Output of a DFT surrogate:

Formula	Symmetry	System	Method	Remark	Result
La2TeO6	P21/c	-	ML-r2SCANh	without LO-TO splitting	highest phonon wavenumber at q = 0 (without LO–TO splitting) 720 cm^-1
La2TaGa3P4O20	R-3	-	ML-HSE	-	ε_∞ 3.25
melt-quenched amorphous SnO2-SiO2-MgO-Ga2O3 (23.4 mol% SiO2, 20.3 mol% MgO and 1.5 mol% Ga2O3, balance SnO2)	-	-	ML-r2SCAN+rVV10	a learned potential made the glass	ΔE_form -2.22 eV per atom
Tm2TeS2	Immm	temperature: 300	ML-r2SCAN+rVV10	-	Tr(κ_L)/3 of the isotopically pure material at 300 K (BTE, r2SCAN functional) 4.9 W m⁻¹ K⁻¹
Rb2SiF6	Fm-3m	-	ML-r2SCAN+rVV10	-	incompressibility 25.1 GPa
AlGaAs (37.5% Al)/Al0.0625Ga0.9375As0.625Sb0.375, strained to InP (001)	-	-	ML-HSE06 + spin-orbit coupling	this method failed a lab check	valence band lineup (first layer measured from the second layer) -0.37 eV
Sr2RhPtZn	Imm2	-	ML-r²SCAN	-	shear elastic modulus 30.6 GPa
Tl/4H-SiC(000-1) Schottky contact	-	-	ML-r²SCAN	-	γ_int 2.22 J m-2